These calculated values have been blurred a little, so none is exact

One Cl atom in place of a host O atom directly beside a single Cu vacancy in Cu2O (space group Pn-3m) was studied in approximate HSE06, where its reaction energy gain for Cl_O(+1) + v_Cu(-1) → Cl_O–v_Cu(0) equals 1.82 eV.

Within approximate HSE06, P on C's site next to Ti on Si's site in 4H-SiC (space group P63mc) is found to have a transition level above valence band (+1/0) of 2.01 eV.

A nearest-neighbor pair of C on the O site and B at a Si site in low quartz (SiO2) was studied in approximate HSE06, where its association energy for B_Si(-1) + C_O(+2) → B_Si–C_O(+1) equals 5.12 eV.

A single O vacancy paired with the N_O substitutional defect at nearest-neighbour distance in wurtzite ZnO was studied in approximate HSE06, where its defect-pair binding energy for N_O(0) + v_O(+2) → N_O–v_O(+2) equals 0.1 eV.

Within approximate HSE06, the Sb_Si-C_i pair in silicon is found to have a binding energy (positive if they attract) (Sb_Si(+1) + C_i(-1) + e⁻ → Sb_Si–C_i(-1)) of 0.61 eV.

S replacing a C atom beside Mg at a C site in C (space group Fd-3m) was studied in approximate HSE06, where its charge-neutral pair binding energy equals 7.51 eV.

C at a N site in orthorhombic Si2N2O was studied in approximate HSE06, where its ε(0/-1) − E_V equals 2.09 eV.

Within approximate HSE06, a Sb atom occupying a Sn site beside F in place of one O atom in rutile SnO2 (remark: at or just beyond a band edge in HSE06) is found to have a +2/0 level, VBM-referenced of 3.43 eV.

Within approximate HSE06, Al on Zr's site next to Mg on Zr's site in monoclinic ZrO2 (remark: the host may rearrange around Al_Zr–Mg_Zr(-1)) is found to have a -1/-3 thermodynamic level below the CBM of 3.12 eV.

Within approximate HSE06, mobile interstitial F [-1] in Al2O3 (space group C2/m) (θ-phase) is found to have an energy barrier for diffusion (excluding formation) (along [0 1 0]) of 0.77 eV.

Within approximate r2SCAN, interstitial As [+5] in GeO2 (rutile) is found to have a long-range migration barrier (along [1 0 0]) of 1.67 eV.

Li on Ga's site next to interstitial H in wurtzite GaN (space group P63mc) was studied in approximate HSE06, where its depth of the +1/0 level below the CBM equals 3.36 eV.

Within approximate HSE06, a F interstitial paired with interstitial O in diamond-cubic Ge (space group Fd-3m) is found to have a binding energy (positive if they attract) (Fermi level at mid-gap) of 0.57 eV.

Within approximate HSE06, Nb on Ti's site next to a vacancy of Ti in rutile TiO2 (remark: sensitive to the host's soft mode) is found to have a binding energy (positive if they attract) (Nb_Ti(+1) + v_Ti(-4) → Nb_Ti–v_Ti(-3)) of 0.72 eV.

Diffusing La interstitials in charge state +3 in BN (hexagonal) was studied in approximate r2SCAN, where its diffusion barrier (within the (0 0 1) plane) equals 0.08 eV.

Cu atom at an interstitial site carrying total charge +2 in SrTiO3 (tetragonal, unpaired electrons: 1) was studied in approximate HSE06, where its migration barrier (in all three dimensions) equals 2.38 eV.

Within approximate HSE06, the first-neighbour pair formed by the N_O substitutional defect and the N_O substitutional defect in InGaZnO4 (space group P2/m) (an ordered alloy) (remark: the host may rearrange around N_O(+2)) is found to have a binding energy of the pair in charge state +2 of 2.2 eV.

A F_i interstitial beside gallium substituting for silicon in zinc-blende SiGe (space group F-43m) (an ordered alloy) was studied in approximate HSE06 (remark: Ga_Si–F_i can rearrange into a lower defect; F_i can rearrange into a lower defect), where its complex binding energy with E_F at the conduction band's bottom equals -0.22 eV.

A complex of Be substituting for Al and an Y_Al substitution in wurtzite AlN (space group P63mc) was studied in approximate HSE06, where its location of ε(0/-1) above the valence band edge equals 1.01 eV.

A La_Hf substitution next to the oxygen vacancy in monoclinic HfO2 was studied in approximate HSE06, where its (0/-1) level measured from the valence band maximum equals 4.41 eV.

The interstitial Cl atom with charge +1 in InGaAs2 (ordered zinc-blende) was studied in approximate r2SCAN, where its kinetic barrier to long-range diffusion (within the (0 0 1) plane) equals 1.61 eV.

Br interstitial [+1] in SnO (tetragonal) was studied in approximate r2SCAN, where its migration energy (within the (0 0 1) plane) equals 1.06 eV.

B occupying one Mg site in the first coordination shell of substitutional F on the O site in rock-salt MgO was studied in approximate HSE06 (remark: B_Mg–F_O can rearrange into a lower defect), where its association energy for B_Mg(0) + F_O(+1) → B_Mg–F_O(+1) equals 0.99 eV.

Within approximate HSE06, a nearest-neighbor pair of a vacancy on the O site and Al replacing a La atom in hexagonal La2O3 (space group P-3m1) is found to have a binding energy of the neutral pair of -0.33 eV.

Within approximate HSE06, a complex of Ga replacing a Hf atom and Ta at a Hf site in HfZrO4 (space group Pc) (an ordered alloy) (remark: some electrons of Ga_Hf–Ta_Hf(-4) may be the host's own; the host may rearrange around Ga_Hf–Ta_Hf(-4)) is found to have a -2/-4 level, VBM-referenced of 6.14 eV.

Ga migration by the vacancy mechanism in Ir (space group Fm-3m) (fcc, on Ir's site, paired with a vacancy of Ir) was studied in approximate r2SCAN, where its long-range migration barrier (in all three dimensions) equals 1.86 eV.

A C atom occupying an O site in bixbyite In2O3 (space group Ia-3) was studied in approximate HSE06 (remark: at or just beyond a band edge in HSE06), where its +2/-1 level relative to the VBM equals 2.68 eV.

S_int(+2) in Y3Al5O12 (space group Ia-3d) (garnet) was studied in approximate HSE06, where its migration barrier (in all three dimensions) equals 1.52 eV.

Cl_int carrying total charge +1 in AlAs (zinc-blende) was studied in approximate HSE06, where its migration barrier (in all three dimensions) equals 1.13 eV.

Within approximate HSE06, Al on Zn's site next to Al on Zn's site in zinc-blende ZnTe is found to have a binding energy in the neutral charge state of 1.17 eV.

Within approximate HSE06, Zn replacing an In atom paired with a V_In vacancy in cubic InP (space group F-43m) (remark: Zn_In–v_In(0) can rearrange into a lower defect; the host may rearrange around Zn_In–v_In(0); Zn_In–v_In can rearrange into a lower defect; v_In(0) can rearrange into a lower defect; the host may rearrange around v_In(0); v_In can rearrange into a lower defect) is found to have a stabilization energy of the pair in Zn_In(-1) + v_In(0) + h⁺ → Zn_In–v_In(0) of 1.52 eV.

Co_Ag with a neighbouring V_Ag in Ag (space group Fm-3m) (fcc) was studied in approximate r2SCAN, where its energy barrier for diffusion (excluding formation) (in all three dimensions) equals 0.86 eV.